We used a machine-learned model to estimate what the named method would give for every value below; these are not calculations or measurements. Some random noise has been added.

Estimated HSE06 puts the Eb for neutral defects (positive = bound) for Se(Si)–N(Si) in zinc-blende Si0.5Ge0.5 (an ordered alloy) at 1.3 eV.
Based on estimated HSE06, the pair binding energy (positive means attraction) for neutral defects for a Ga–C defect pair (Ga_{Si}–C_{i}) in zinc blende Si0.5Ge0.5 (an ordered alloy) is estimated at 1.2 eV.
Checked the estimated r²SCAN best-site segregation energy for a single Ag interstitial at the boundary between Si(111) and a film of MgPd (relaxed from COD 1538006) (remark: an idealized interface) and got -1.8 eV.
The estimated HSE06 result for the interstitial trapping energy of a single TeV defect in diamond cubic Si (Fd-3m) after capturing Zn at an interstitial site (remark: all defects neutral) is about 4.33 eV.
Question: For the molybdenum–sodium complex (Mo_i–Na_i) in α-SnO (P4/nmm), what is the binding energy (positive if they attract) (between neutral defects) in estimated HSE06? Answer: -0.02 eV.
Applied to C-terminated WC(0001) coated with Ag(111), with an amount of B equivalent to 0.43 ML at the boundary (remark: this method has passed no lab check, and failed one on pairs that react), estimated r2SCAN+rVV10 gives the work of separation as 1.6 J/m2.
Estimated E_bind (isolated defects minus complex) for neutral pair from neutral constituents for interstitial Al next to interstitial Na in 4H-SiC (P63mc) (estimated HSE06): about 1.05 eV.
The estimated HSE06 prediction for the binding energy of the complex (neutral pair from neutral constituents, isolated defects minus complex) of a pair made of a Ru interstitial and a B interstitial in zinc blende SiGe (compositionally ordered alloy) is 1.6 eV.
For the binding energy (positive if they attract) (between neutral defects) for F on S's site next to interstitial Na in 2H-WS2 (P63/mmc), the estimated HSE06 value is 0.9 eV.
System: the Co(0001)/rutile-type TiO2(101) interface after the addition of F at 4.0 atoms per nm² (remark: this method failed a lab check: a work of adhesion's change between two substrates); functional: estimated r2SCAN+rVV10; work of separation (relaxed, with the impurity staying on whichever surface gives the lower energy): 0.89 J/m2.
If you need the overall cluster binding energy (all species neutral, positive when more stable than the fully separated parts) for a vacancy with two Zn and one Ga on neighbouring lattice sites in diamond-cubic germanium, estimated HSE06 gives 2.06 eV.
Note on the manganese–vacancy complex (Mn_i–Vac_O) in A-lanthanum(III) oxide: association energy (neutral pair from neutral constituents, > 0 is attractive) with estimated HSE06 is 1.69 eV.
Within estimated r²SCAN, the interfacial work of separation (both surfaces relaxed, impurity retained by the one that binds it more strongly) for the CuZn(110)/MoB2(01-12) junction incorporating B at 0.72 monolayer coverage (remark: not checked against measurements) comes to 2.5 J/m2.
